# ML estimates for known or invented materials (not first-principles results)

ML-r²SCAN+rVV10 run on PtGe(001) deposited on Sm2O2Te(102) (remark: this method failed a lab check) finished: ideal work of separation (W_sep) = 1.04 J m-2
ML-r²SCAN with HSE06's shift run on amorphous Ge45Te25S30 (at.%) (remark: a learned potential made the glass; this method failed a lab check) finished: estimated Tauc bandgap E_g = 0.66 eV